Estimates, from a fitted model

The ML-estimated formation enthalpy of CuTl₃ has a value of 0.05 eV/atom.

The ML-estimated formation enthalpy of DyTa₂ClO₆ has a value of -3.24 eV/atom.

The ML-estimated formation enthalpy of SrLiN has a value of -0.65 eV/atom.

The ML-estimated formation enthalpy of P63/mmc Si0.09Ge0.91 has a value of 0.02 eV/atom.